According to ML-r2SCAN+rVV10, P-4m2 InGaP2(100) [zincblende (110)] on P4/nmm SnO(001) has a shortest distance across of 2.97 Å.
According to ML-r²SCAN, NiTa2Si2 (I4/mmm) has a lowest plasma frequency of 2.54 eV.